Compound  Symmetry  Case  Theory  Result
(010) Pu2Al4AsSN7 surface  Cm  -  ML-r2SCAN+D4  ionization potential 4.1 eV
(121) MoRuP surface  Pnma  -  ML-DFT-r2SCAN  surface energy γ 2.2 J/m²
Nb14VW  P4/mmm  -  ML-DFT-r2SCAN  incompressibility 175 GPa
Sb2O2(SnO3)  Aem2  neutral Sn monovacancy, in the tin-rich limit  ML-r2SCAN+rVV10  defect formation enthalpy ΔH_f 7.2 eV